formula, symmetry, case, theory, surface energy [J/m2]
YIn2K3O11, Pn-3, (111) surface, ML-DFT (r2SCAN), 0.66